Surrogate-model predictions

At the estimated r²SCAN+rVV10 level, the rhombohedral AgScO2(01-12)/orthorhombic BiF3(010) interface shows a work of separation of 0.96 J/m².